Estimated by a model fitted to DFT

Within estimated r2SCAN+rVV10, PrMg2(110) on top of La2Hf2O7(110) (remark: this method failed a lab check: work of separation) is found to have a W_sep of 1.06 J m-2. Within estimated r2SCAN+rVV10, FePt(100) on top of LuPd(100) is found to have a W_sep of 4.24 J m-2.